Crystal	Symmetry	System	Theory	Result
trigonal Al3 Sc2 Te3 Ti4	P31m	-	ML-r2SCAN+rVV10	predicted E_gap 0.00 eV
CaLa5Pt6	Immm	neutral Pt vacancy, Pt-rich	ML-DFT (r2SCAN)	E_form 1.87 eV
tetragonal lithium metaaluminate (LiAlO2)	I-42d	temperature: 300	ML-DFT (r2SCAN)	r2SCAN-BTE orientationally averaged lattice thermal conductivity at 300 K in the isotopically pure limit 29.5 W/(m K)
hexagonal Cu2 Mg1 Sr2 V1 Zr8	P6_3/mmc	-	ML-DFT (r2SCAN)	ΔE_f 0.06 eV per atom
Ti4SnO10	Cmmm	(131) surface	ML-DFT (r2SCAN)	surface energy 0.94 J m⁻²
monoclinic Ni1 O3 Pt1	C2/m	V_O⁰ center, O-rich	ML-DFT (r2SCAN)	E_form 2.48 eV
SiMoC7F15	Cm	-	ML-hybrid DFT (HSE06)	predicted E_gap 4.13 eV
SrZr2F11	Ibam	(011) surface	ML-DFT (r2SCAN)	vacuum work function 7.14 eV